Surrogate-model predictions

{"compound": "diamond cubic Si", "space_group": "Fd-3m", "system": "one Al atom in place of a host Si atom directly beside the N interstitial", "method": "estimated HSE06", "association energy for Al_Si(-1) + N_i(+1) → Al_Si–N_i(0) [eV]": 1.15}
{"compound": "HfSiO4", "space_group": "I41/amd", "system": "Si on Hf's site next to interstitial vanadium (V, which isn't a vacancy)", "method": "ML-predicted HSE", "remark": "shallow levels aren't counted", "transition level above valence band (+1/0) [eV]": 4.35}